Rough figures, taken from calculations and perturbed at random

[approximate HSE06] rhombohedral LaAlO3, one F atom in place of a host O atom with a single O vacancy as its nearest neighbour: binding energy evaluated at mid-gap = -0.28 eV
[approximate HSE06] bixbyite In2O3, V_In-F_i pair (remark: v_In–F_i(0) can rearrange into a lower defect; the host may rearrange around v_In–F_i(0); v_In–F_i can rearrange into a lower defect; v_In(+2) can rearrange into a lower defect; the host may rearrange around v_In(+2); F_i(+1) can rearrange into a lower defect; F_i can rearrange into a lower defect): equilibrium binding energy at the host's own trapped hole's level = -0.35 eV
[approximate HSE06] 4H-SiC, Cl on C's site next to P on C's site: E_C − ε(0/-1) = -0.4 eV
[approximate HSE06] polar orthorhombic HfO2, Al on Hf's site next to Sc on Hf's site (remark: the host may rearrange around Al_Hf–Sc_Hf(0)): 0/-2 thermodynamic level below the CBM = 4.96 eV
[approximate HSE06] wurtzite GaN, Ge_Ga-Sc_Ga complex: neutral-state association energy = 0.41 eV
[approximate r2SCAN] YOF (R-3m), Sc migration by the vacancy mechanism, rhombohedral, on Y's site, paired with a vacancy of Y, charge -3: hopping barrier for long-range diffusion (within the (0 0 1) plane) = 2.86 eV
[approximate HSE06] Hf0.5Zr0.5O2 in hafnia's polar orthorhombic form, with Hf and Zr in alternate (001) planes, N on O's site next to Y on Zr's site: binding energy associated with N_O(-1) + Y_Zr(-1) → N_O–Y_Zr(-2) = 0.06 eV
[approximate r2SCAN] Ag (Fm-3m), interstitial hydrogen diffusion, fcc: energy barrier for diffusion (excluding formation) (in all three dimensions) = 0.38 eV
[approximate HSE06] α-Al2O3, Hf on Al's site next to a vacancy of O: binding energy (positive if they attract) (Hf_Al(-1) + v_O(0) → Hf_Al–v_O(-1)) = 3.01 eV
[approximate HSE06] bixbyite Y2O3, N in place of one O atom beside a Ge_Y substitution (remark: some electrons of Ge_Y–N_O(-3) may be the host's own; some electrons of Ge_Y(-2) may be the host's own): reaction energy gain for Ge_Y(-2) + N_O(-1) → Ge_Y–N_O(-3) = 0.02 eV
[approximate HSE06] wurtzite AlN, H atom at an interstitial site beside Ca replacing an Al atom: binding energy for Ca_Al(-1) + H_i(+1) → Ca_Al–H_i(0) = 1.01 eV
[approximate HSE06] zinc-blende GaAs, nearest-neighbour configuration of N at a site normally held by As and interstitial H: CBM-referenced depth of ε(+1/0) = 0.26 eV